Estimates, from a fitted model

# ML-estimated Debye temperature Θ_D [K]; ML-estimated bulk modulus [gigapascals]; ML-estimated formation enthalpy per atom [eV/atom]; ML-estimated hardness [GPa]; ML-estimated highest zone-center phonon frequency [cm⁻¹]
NbFe1.57Si0.43 is 466, 224, -0.35, 16.1, 418
MgGe2 is 302, 54, -0.12, 3.13, 268
Lu0.19Sc0.81MnSi is 445, 114, -0.66, 8.0, 378
YGe3Ir is 292, 119, -0.70, 3.70, 281
Si4Ni is 552, 133, -0.16, 9.4, 421
Ba2Cu2Ni(STe)2 (I4/mmm, tetragonal) is 208, 48.6, -1.1, 2.40, 300
Al8Cu5 is 447, 105, -0.18, 7.4, 346
SrIn(PO4)2 is 432, 69, -2.7, 5.5, 1193